{"compound": "amorphous Al40Zn33Si22P5 oxide", "method": "ML-r2SCAN+rVV10", "remark": "a learned potential made the glass", "ρ [g/cm^3]": 3.49}
{"compound": "Co₀.₃₂Fe₀.₃₁B₀.₃₇ glass", "method": "ML-r²SCAN", "remark": "a learned potential made the glass", "ρ [g/cm^3]": 7.42}